# Properties predicted by machine learning for real and hypothetical materials

We ran ML-r²SCAN+rVV10 with HSE06 band edges on P-3m1 La2O2S(0001) on Pn-3m Ag2O(100) and found that its valence band step from the substrate to the film is -0.06 eV.
When Cmcm NbB(010) on P63/mmc BaAgP(10-10) is calculated with ML-r²SCAN+rVV10 with HSE06 band edges (remark: this method failed a lab check), the electron Schottky barrier is 0.49 eV.
We ran ML-DFT-r2SCAN on Mo as a dilute alloying solute in face-centered cubic Rh and found that its enthalpy of solution from the pure element is -1.04 eV.
We ran ML-DFT-HSE06 on monoclinic Bi₂(SeO₄)₃ [#15] and found that its clamped-ion dielectric permittivity ε(∞) is 3.50.
When triclinic P₅H₉Au₆S₂O₂ [#2] is calculated with ML-r²SCAN+rVV10, the effective mass of holes is 0.62 mₑ.
We ran ML-r²SCAN with HSE06's shift on amorphous As₉S₈₂Te₉ (remark: a learned potential made the glass; this method failed a lab check) and found that its estimated band gap energy by the Tauc method is 1.75 eV.
We ran ML-PBEsol with spin–orbit coupling on orthorhombic Au₃In₂Sb [#71] and found that its resistivity ρ at 300 K is 15.7 μΩ·cm.
We ran ML-DFT-r2SCAN on trigonal Mg₃LaSn₂O₉ [#164] and found that its ħω_p is 1.09 eV.
When a (0001) slab of trigonal Ti₂ScC₂ [#164] is calculated with ML-r²SCAN+D4, the surface energy is 1.52 J m-2.
We ran ML-RPBE on the (20-1) surface of FeCo7As8 [Pm] and found that its RPBE adsorption energy of OOH is 3.48 eV.
When amorphous Ge₂₁P₂₆Te₄₄Se₉ is calculated with ML-r²SCAN+rVV10 (remark: a learned potential made the glass), the density is 4.77 g/cc.
When a (100) slab of cubic CsB₂I₆F [#205] is calculated with ML-DFT-r2SCAN, the ionization potential is 6.63 eV.
When the junction between Al₀.₆₈₇₅Ga₀.₃₁₂₅As₀.₁₈₇₅P₀.₈₁₂₅ and In₀.₃₇₅Al₀.₀₆₂₅Ga₀.₅₆₂₅As₀.₁₂₅P₀.₈₇₅ on GaP(110) is calculated with ML-HSE06 with spin–orbit coupling (remark: this method failed a lab check), the valence band step from the second layer to the first layer is -0.53 eV.
We ran ML-r²SCAN with HSE06 band edges on an oxygen vacancy in trigonal K₂MoO₂(P₂O₇) [#149] (in the growth that favours it most) (remark: further charges may be stable) and found that its defect formation enthalpy with the Fermi energy at midgap is -0.13 eV.
We ran ML-DFT-r2SCAN on the (11-20) surface of Rb2Ga6Cu5Rh6Au8 [P3m1] and found that its surface energy is 1.07 J m-2.
When orthorhombic ZrRhPtAu [#47] is calculated with ML-DFT-r2SCAN, the B0 is 216 GPa.
We ran ML-r²SCAN+rVV10 on a neutral Ta vacancy in Ta3Sn4 [C2/m] (Ta-rich) and found that its ΔEf is 1.29 eV.
We ran ML-DFT-r2SCAN on rhombohedral Li₂Ca(CO₃)₂ [#148] (at 300 K) and found that its kL (no isotope scattering) is 3.03 W/m-K.
When monoclinic Ba₂SrTaO₆ [#14] is calculated with ML-DFT-r2SCAN, the ħω_p is 0.70 eV.
We ran ML-r²SCAN with HSE06 band edges on a hydrogen interstitial in cubic Sr₂CoTaO₆ [#225] (remark: further charges may be stable) and found that its (+/0) defect level above the top of the valence band is 2.95 eV.
We ran ML-DFT-r2SCAN on a (001) slab of orthorhombic CaTi(PO₄)₂ [#29] and found that its ionization potential is 7.79 eV.
When monoclinic Hf₅ZrB₂C₃ [#8] is calculated with ML-DFT-PBEsol, the B0 is 191 GPa.
We ran ML-r²SCAN+rVV10 on BaMg₂As₂(101̄1) [P3̄m1]/GeSe(001) [Pnma] (remark: this method failed a lab check) and found that its W_sep is 0.55 J m-2.
When interstitial H in In3AlN4 [Cm] is calculated with ML-DD-RSH-CAM (remark: further charges may be stable), the (+/0) defect level above the top of the valence band is 1.51 eV.